Properties predicted by machine learning for real and hypothetical materials (not calculations):

Calculations on silver containing dissolved barium at 800 kelvin with ML-DFT-r2SCAN yield an intergranular segregation free energy of -1.30 eV.

Calculations on rhodium containing dissolved chromium at 600 kelvin with ML-DFT-r2SCAN yield an intergranular segregation free energy of -0.11 eV.

Calculations on copper containing dissolved iron at 850 kelvin with ML-DFT-r2SCAN yield an intergranular segregation free energy of -0.15 eV.

With ML-DFT-r2SCAN, we obtain for copper containing dissolved technetium at 400 kelvin an intergranular segregation free energy of -0.31 eV.

Calculations on ruthenium containing dissolved lead at 650 kelvin with ML-DFT-r2SCAN yield an intergranular segregation free energy of -1.01 eV.

With ML-DFT-r2SCAN, we obtain for aluminum containing dissolved technetium at 400 kelvin an intergranular segregation free energy of -0.29 eV.

Calculations on ruthenium containing dissolved zirconium at 850 kelvin with ML-DFT-r2SCAN yield an intergranular segregation free energy of -0.61 eV.

Calculations on tantalum containing dissolved cadmium at 600 kelvin with ML-DFT-r2SCAN yield an intergranular segregation free energy of -0.42 eV.

Calculations on copper containing dissolved bismuth at 400 kelvin with ML-DFT-r2SCAN yield an intergranular segregation free energy of -1.05 eV.

With ML-DFT-r2SCAN, we obtain for P in Ru at 900 K an intergranular segregation free energy of -1.38 eV.

With ML-DFT-r2SCAN, we obtain for molybdenum containing dissolved boron at 700 kelvin an intergranular segregation free energy of -2.93 eV.

Calculations on Se dissolved in Co (hcp) at 400 K with ML-DFT-r2SCAN yield an intergranular segregation free energy of -0.77 eV.

With ML-DFT-r2SCAN, we obtain for cobalt containing dissolved lanthanum at 800 kelvin an intergranular segregation free energy of -1.97 eV.

With ML-DFT-r2SCAN, we obtain for aluminum containing dissolved chlorine at 450 kelvin an intergranular segregation free energy of -1.41 eV.

Calculations on titanium containing dissolved thallium at 400 kelvin with ML-DFT-r2SCAN yield an intergranular segregation free energy of -0.35 eV.

Calculations on O in Cu at 500 K with ML-DFT-r2SCAN yield an intergranular segregation free energy of -0.87 eV.

Calculations on aluminum containing dissolved fluorine at 550 kelvin with ML-DFT-r2SCAN yield an intergranular segregation free energy of -0.76 eV.

With ML-DFT-r2SCAN, we obtain for copper containing dissolved iodine at 900 kelvin an intergranular segregation free energy of -1.25 eV.

With ML-DFT-r2SCAN, we obtain for copper containing dissolved magnesium at 900 kelvin an intergranular segregation free energy of -0.44 eV.

Calculations on iridium containing dissolved thallium at 450 kelvin with ML-DFT-r2SCAN yield an intergranular segregation free energy of -1.17 eV.

With ML-DFT-r2SCAN, we obtain for ruthenium containing dissolved titanium at 400 kelvin an intergranular segregation free energy of -0.28 eV.

With ML-DFT-r2SCAN, we obtain for titanium containing dissolved strontium at 600 kelvin an intergranular segregation free energy of -0.49 eV.

Calculations on ruthenium containing dissolved lithium at 750 kelvin with ML-DFT-r2SCAN yield an intergranular segregation free energy of -0.50 eV.

Calculations on copper containing dissolved rhenium at 700 kelvin with ML-DFT-r2SCAN yield an intergranular segregation free energy of -0.26 eV.